Machine-learning estimates, not calculations

ML-predicted HSE06 predicts that the Na_i defect next to one Y atom in place of a host Hf atom in monoclinic HfO2 (space group P21/c) has a binding energy (positive if they attract) (between neutral defects) of 5.36 eV.